{"formula": "a-Si-Al-O-N (cation ratio Si:Al = 62:38, N/(N+O) = 0.2)", "xc": "an ML model of a learned potential", "dens. [g/cm3]": 2.61}
{"formula": "a-Ge–As–Te–Se (33 at.% Ge, 8 at.% As, 20 at.% Te and 39 at.% Se)", "xc": "an ML model of a learned potential", "dens. [g/cm3]": 4.62}
{"formula": "amorphous Si84Sc16 oxide", "xc": "an ML model of a learned potential", "dens. [g/cm3]": 2.34}
{"formula": "a-Si-Al-Y-O-N (cation ratio Si:Al:Y = 68:19:13, N/(N+O) = 0.2)", "xc": "an ML model of a learned potential", "dens. [g/cm3]": 2.92}